Task: estimate the ML-DFT-HSE06 result for LiNdAl2Ag2F12(210) in Fm-3m (from the bulk band edges) (remark: 4f levels left out).
Answer: VBM depth below vacuum 7.8 eV

Task: estimate the ML-DFT-r2SCAN result for the (010) surface of LaBi5O9 in Cm (from the bulk band edges).
Answer: VBM depth below vacuum 4.9 eV

Q: What does ML-r²SCAN+U give for HgSc(CO3)2(101) in P-1 (from the bulk band edges)?
A: The VBM depth below vacuum is 7.3 eV.

Q: What does ML-DFT-HSE06 give for MoNSeO7(001) in P21/c (from the bulk band edges)?
A: The VBM depth below vacuum is 9.2 eV.

Task: estimate the ML-DFT-HSE06 result for Rb8Li3V4AgO16(010) in P-1 (from the bulk band edges).
Answer: VBM depth below vacuum 4.5 eV

Task: estimate the ML-r²SCAN+rVV10 result for olivine-type Mg2GeSe4(100) (from the bulk band edges).
Answer: VBM depth below vacuum 6.7 eV

Q: What does ML-DFT-r2SCAN give for ZrSnSiO6(100) in P2/c (from the bulk band edges)?
A: The VBM depth below vacuum is 8.2 eV.

Task: estimate the ML-DFT-HSE06 result for Cd2ZnSe2Te(100) in Cmc21 (from the bulk band edges).
Answer: VBM depth below vacuum 6.0 eV

Task: estimate the ML-DFT-HSE06 result for the (110) surface of K3ZnF5 in I4/mcm (from the bulk band edges).
Answer: VBM depth below vacuum 7.3 eV

Q: What does ML-DFT-HSE06 give for lead metatantalate(10-11) in R-3m (from the bulk band edges)?
A: The VBM depth below vacuum is 7.4 eV.

Q: What does ML-DFT-HSE06 give for BaScAgS3(130) in Cmcm (from the bulk band edges)?
A: The VBM depth below vacuum is 4.7 eV.

Task: estimate the ML-DFT-r2SCAN result for the (101) surface of Rb5SnF4 in I-4 (from the bulk band edges).
Answer: VBM depth below vacuum 2.7 eV

Q: What does ML-r²SCAN+rVV10 give for Ca5SnS6(110) in C2/m (from the bulk band edges)?
A: The VBM depth below vacuum is 4.6 eV.

Task: estimate the ML-r²SCAN+U result for the (110) surface of BeFe2O4 in P42/mbc (from the bulk band edges).
Answer: VBM depth below vacuum 6.6 eV

Task: estimate the ML-r²SCAN+U result for RaPdF6(1-10) in P-1 (from the bulk band edges).
Answer: VBM depth below vacuum 8.9 eV

Q: What does ML-DFT-r2SCAN give for BeGeAsSb(010) in Cc (from the bulk band edges)?
A: The VBM depth below vacuum is 4.8 eV.

Task: estimate the ML-DFT-HSE06 result for CaGeSiS4(10-1) in P21/m (from the bulk band edges).
Answer: VBM depth below vacuum 5.9 eV

Q: What does ML-DFT-HSE06 give for ordered In0.5Al0.5N(112) in P-4m2 (from the bulk band edges)?
A: The VBM depth below vacuum is 6.1 eV.

Task: estimate the ML-DFT-r2SCAN result for KLiCrO4(010) in Pna21 (from the bulk band edges).
Answer: VBM depth below vacuum 7.2 eV

Q: What does ML-r²SCAN+rVV10 give for Ge4As2Se7(0001) in R-3m (from the bulk band edges)?
A: The VBM depth below vacuum is 4.6 eV.

Task: estimate the ML-DFT-HSE06 result for the (01-11) surface of B3Se in P-3m1 (from the bulk band edges).
Answer: VBM depth below vacuum 6.5 eV

Task: estimate the ML-DFT-r2SCAN result for strontium hexafluorogermanate(100) in C2 (from the bulk band edges).
Answer: VBM depth below vacuum 10.3 eV

Task: estimate the ML-DFT-r2SCAN result for the (001) surface of MgSr2TiO5 in Immm (from the bulk band edges).
Answer: VBM depth below vacuum 3.8 eV

Task: estimate the ML-DFT-HSE06 result for the (010) surface of SnPS3F in P21/c (from the bulk band edges).
Answer: VBM depth below vacuum 6.4 eV